About these data: all values are estimated by a machine-learned model of the named method and are neither calculated nor measured. Some random noise has been added.

We report the ML-HSE06 hybrid DFT association energy (> 0 is attractive) for neutral defects for Co on Mo's site next to H on S's site in 2H-MoS2 (P63/mmc) as 1.5 eV.
For a system consisting of the beryllium-on-Ge substitution at the buried interface of Pt (fcc)-covered Ge(100) (remark: an idealized interface), the ML-r2SCAN meta-GGA segregation energy (final minus initial energy as the dopant leaves the semiconductor interior for the best interface site) is -0.8 eV.
In ML-r²SCAN+rVV10, the film-substrate work of separation (including relaxation, with the impurity remaining on the surface where it is more stable) associated with Ta(110) bonded to Sc2O3(110) with an amount of boron equivalent to 1/3 ML in between (remark: this method failed a lab check: a work of adhesion's change between two substrates) is about 1.8 J/m^2.
Based on ML-r2SCAN meta-GGA, the interfacial dopant segregation energy for the AgZn/Si(111) interface with an interstitial niobium atom (remark: an idealized interface) is estimated at -1.9 eV.
Going by ML-HSE06 hybrid DFT, the E_bind for neutral pair from neutral constituents (positive means attraction) for scandium on a lattice site adjacent to lithium on a lattice site in Si should be 3.0 eV.
